Approximate values: calculated results with some random noise added.

For In0.9375Al0.0625As/AlSb on GaSb(110), the approximate HSE06 with spin–orbit coupling electron barrier from the first layer into the second is about 1.3 eV.
For InAs0.1875P0.8125/In0.5625Al0.4375As on InP(001), the electron barrier from the first layer into the second expected from approximate HSE06 with spin–orbit coupling is 0.2 eV.
For InₓGa₁₋ₓAs (x = 0.625)/InAs₁₋ₓPₓ (x = 0.5625), coherently strained to (001)-oriented InP, the approximate HSE06 with spin–orbit coupling electron barrier from the first layer into the second is 0.2 eV.
Using approximate dielectric-dependent hybrid with spin–orbit coupling, we find that the electron barrier from the first layer into the second for BaSnₓGe₁₋ₓO₃ (x = 0.75)/strontium zirconate, coherently strained to (001)-oriented SrZrO₃ (remark: this method failed a lab check: barrier for electrons) is about 3.27 eV.
According to approximate HSE06 with spin–orbit coupling, the electron barrier from the first layer into the second for InP/In0.5625Al0.0625Ga0.375As on InP(110) equals about -0.24 eV.
The approximate HSE06 with spin–orbit coupling number for the electron barrier from the first layer into the second of CdS₁₋ₓTeₓ (x = 0.4375)/MgSe₁₋ₓTeₓ (x = 0.4375), coherently strained to (001)-oriented ZnTe is about 1.29 eV.
Question: For InₓGa₁₋ₓAs (x = 0.25)/gallium arsenide, coherently strained to (001)-oriented Al₀.₄₃₇₅Ga₀.₅₆₂₅As, what is the electron barrier from the first layer into the second in approximate HSE06 with spin–orbit coupling? Answer: about 0.31 eV.
In approximate dielectric-dependent hybrid with spin–orbit coupling, the electron barrier from the first layer into the second associated with PbHfₓSn₁₋ₓO₃ (x = 0.75)/LaScₓLu₁₋ₓO₃ (x = 0.5), coherently strained to (001)-oriented PbHf₀.₇₅Sn₀.₂₅O₃ (remark: this method failed a lab check: barrier for electrons) is 2.0 eV.
Based on approximate HSE06 with spin–orbit coupling, the electron barrier from the first layer into the second for ZnS0.125Se0.875/GaAs on GaAs(110) (remark: this method failed a lab check: barrier for electrons) is estimated at -0.22 eV.
If you need the electron barrier from the first layer into the second for β-Al₁.₂₅In₀.₂₅Ga₀.₅O₃/β-(AlₓGa₁₋ₓ)₂O₃ (x = 0.375), coherently strained to (2̄01)-oriented β-Ga₂O₃, approximate dielectric-dependent hybrid with spin–orbit coupling gives about -0.1 eV.
With approximate HSE06 with spin–orbit coupling, the electron barrier from the first layer into the second for In₀.₂₅Al₀.₃₁₂₅Ga₀.₄₃₇₅As₀.₆₈₇₅Sb₀.₃₁₂₅/Al₀.₃₇₅Ga₀.₆₂₅As₀.₅₆₂₅Sb₀.₄₃₇₅, coherently strained to (001)-oriented InAs₀.₃₁₂₅P₀.₆₈₇₅ is 0.34 eV.
The entry for KNbₓSb₁₋ₓO₃ (x = 0.5)/BaZrₓTi₁₋ₓO₃ (x = 0.25), coherently strained to (001)-oriented KNb₀.₅Sb₀.₅O₃ (remark: this method failed a lab check: barrier for electrons) records the approximate dielectric-dependent hybrid with spin–orbit coupling electron barrier from the first layer into the second as about -0.8 eV.
Modelling In₀.₆₂₅Ga₀.₃₇₅As₀.₈₁₂₅P₀.₁₈₇₅/InAs₁₋ₓPₓ (x = 0.625), coherently strained to (110)-oriented InP with approximate HSE06 with spin–orbit coupling, one finds that the electron barrier from the first layer into the second is about 0.0 eV.
System: Si₁₋ₓGeₓ (x = 0.5)/Ge₁₋ₓSnₓ (x = 0.125), coherently strained to (001)-oriented Ge; functional: approximate HSE06 with spin–orbit coupling; electron barrier from the first layer into the second: 0.4 eV.
We report the approximate HSE06 with spin–orbit coupling electron barrier from the first layer into the second for Si₁₋ₓGeₓ (x = 0.875)/germanium, coherently strained to (001)-oriented Si₀.₁₂₅Ge₀.₈₇₅ as about -0.16 eV.
Result for GaAs₁₋ₓSbₓ (x = 0.375)/InₓGa₁₋ₓAs (x = 0.5625), coherently strained to (001)-oriented InP, approximate HSE06 with spin–orbit coupling level, electron barrier from the first layer into the second: about -0.51 eV.
For the electron barrier from the first layer into the second for HgₓZn₁₋ₓSe (x = 0.5625)/CdS₁₋ₓSeₓ (x = 0.5625), coherently strained to (001)-oriented CdS₀.₄₃₇₅Se₀.₅₆₂₅, the approximate HSE06 with spin–orbit coupling value is about 0.47 eV.
